Output of a DFT surrogate:

Formula  Space group  System  Functional  Remark  Result
amorphous La63Zr28Ta9 oxide  -  -  ML-DFT (r2SCAN)  a learned potential made the glass  zero-frequency dielectric constant 25.1
BaAg2(112)/BaHfN2(001)  -  -  ML-r2SCAN+rVV10 with HSE06 band edges  this method failed a lab check  Ec − EF at the interface 0.58 eV
Al2O3/Hf3Cr interface, interfacial oxygen 4.5 nm⁻²  -  -  ML-DFT (r2SCAN)  a learned potential made the glass  W_sep (unrelaxed) 3.02 J m-2
Sr3SiO(010)/MgS(100) junction  -  -  ML-r2SCAN+rVV10  this method failed a lab check  interface separation energy 0.81 J m-2
RbPuCl5  C2/c, #15  -  ML-r2SCAN+U+rVV10  -  effective mass of holes 6.3 m_e
MgIn2GeN4  C2/c, #15  -  ML-r2SCAN+rVV10  -  shear elastic modulus 71 GPa
MgGa4Sb4Se  R3m  at 300 K  ML-r2SCAN+rVV10  -  κL (isotopically pure) 16.2 W/m-K
Ni2Sn5  I4/m, #87  (110)-oriented surface  an ML model of the study of adsorption in HSE06+D4 (starting from r2SCAN's structures)  -  energy of adsorption of hydrogen from D4-corrected HSE06 0.05 eV